Estimates, from a fitted model

For each compound: ML-estimated static dielectric constant ε_s; ML-estimated formation enthalpy [eV/atom]; ML-estimated bandgap [electron volts]; ML-estimated highest phonon frequency [cm⁻¹]; ML-estimated hardness [GPa]
yttrium manganese copper oxide (Y₂MnCuO₆) 16.6 -2.8 1.45 649 11.3
Sr0.25Ba1.75CoGe2O7 9.2 -2.4 3.25 858 5.00
bismuth yttrium vanadium oxide (Bi₀.₄₂Y₀.₅₈VO₄) 22.6 -2.6 2.67 894 5.6
Ba2Mg0.85Zn0.15WO6 18.9 -3.0 3.66 817 11.0
rubidium magnesium chloride (Rb₂MgCl₄) 6.3 -2.3 7.47 305 0.500
aluminum scandium nitride (Al₀.₄Sc₀.₆N) 29.7 -1.9 2.66 738 18.7
Ge1 Ni1 O6 Sc2 15.4 -2.8 3.71 730 11.3
lutetium cobalt titanium oxide (Lu₂CoTiO₆) 21.3 -3.2 2.01 713 10.4
strontium tin sulfide (Sr₂SnS₅) 12.6 -1.5 2.26 362 2.38
Ce1 F1 O4 Tb2 (P4/mmm, no. 123) 16.1 -4.0 2.70 590 8.0
strontium magnesium tantalate (Sr₃MgTa₂O₉) (P3̄m1, no. 164) 27.8 -3.3 4.46 851 11.7
FeP2S6 8.5 -0.40 1.97 588 2.24
rhodium ytterbium sulfide (RhYbS₃) 17.8 -1.3 0.92 348 4.38
lithium magnesium germanate (Li₂MgGeO₄) 6.6 -2.5 6.01 774 5.3
Al1 Ge1 H1 Ni1 O5 8.3 -2.1 4.38 1769 9.6
B1 F2 K1 O3 Zn2 5.9 -2.5 6.00 1276 4.11